Machine-learning estimates, not calculations

| Crystal | Functional | Work of separation [J m⁻²] |
|---|---|---|
| cubic GeTe (100)/AuBr (001) | estimated r2SCAN+rVV10 | 0.3 |